Estimated by a model fitted to DFT

## β-Ga2O3, 1NN complex of interstitial Ni with Hf occupying one Ga site
ML-HSE06 results
remark: shallow levels aren't counted
+2/+1 ionization level above the VBM: 2.78 eV

## c-In2O3, complex of a Ba atom occupying an In site and a N_O substitution
surrogate HSE06 results
remark: shallow levels aren't counted
ε(0/-1) referenced to the valence band edge: 2.35 eV

## InGaZnO4 (P2/m), nearest-neighbor pair of Sc substituting for In and Fe in place of one In atom, an ordered alloy
ML-estimated HSE06 results
pair binding energy (Fe_In(0) + Sc_In(0) → Fe_In–Sc_In(0)): 0.03 eV

## alpha-quartz SiO2, nearest-neighbour pair of the Se-on-O substitution and a vacant Si site
ML-HSE06 results
remark: shallow levels aren't counted
transition level above valence band (-2/-4): 6.92 eV

## hafnon (HfSiO4), one Al atom in place of a host Si atom with the Si vacancy as its nearest neighbour
ML-predicted HSE06 results
remark: shallow levels aren't counted
(-2/-5) level measured from the valence band maximum: 3.4 eV

## ferroelectric orthorhombic HfO2, nearest-neighbour configuration of Ba substituting for Hf and Y on the Hf sublattice
estimated HSE06 results
remark: shallow levels aren't counted
transition level above valence band (-1/-3): 1.66 eV

## diamond-cubic Ge (Fd-3m), nearest-neighbor pair of a Li atom at an interstitial site and As at a Ge site
ML-HSE06 results
charge-conserving binding energy for As_Ge(+1) + Li_i(+1) + 2 e⁻ → As_Ge–Li_i(0): 0.05 eV

## quartz-type GeO2, C on O's site next to Ti on Ge's site
ML-HSE06 results
remark: shallow levels aren't counted
E_C − ε(+1/0): 2.63 eV

## rutile SnO2, complex of Zn in place of one Sn atom and an extra, interstitial Be atom
ML-predicted HSE06 results
binding energy of the +2 complex: 0.89 eV

## ZnO (P63mc), migration of interstitial carbon, wurtzite, charge 0
ML-predicted r2SCAN results
migration barrier: 1.48 eV

## 4H-SiC, nearest-neighbour pair of Pt at a site normally held by Si and substitutional B on the C site
surrogate HSE06 results
remark: shallow levels aren't counted
transition level above valence band (+1/0): 0.69 eV

## zinc-blende ZnS, Ta(Zn) diffusing via V(Zn) carrying total charge -2
ML-predicted r2SCAN results
migration energy: 1.59 eV

## TiN (Fm-3m), Te hopping via vacancies, rock-salt, on Ti's site, paired with a vacancy of Ti
ML-estimated r2SCAN results
migration barrier: 4.04 eV

## diamond cubic Si (Fd-3m), C interstitial beside an Ag_Si substitution
estimated HSE06 results
defect-pair binding energy for Ag_Si(0) + C_i(+1) → Ag_Si–C_i(+1): 1.38 eV

## β-Si3N4, interstitial Li adjacent to Ge substituting for Si
estimated HSE06 results
neutral complex dissociation energy: 0.77 eV

## C (Fd-3m), substitutional Sn on the C sublattice paired with Te substituting for C
surrogate HSE06 results
pair binding energy (Sn_C(0) + Te_C(+1) → Sn_C–Te_C(+1)): -1.61 eV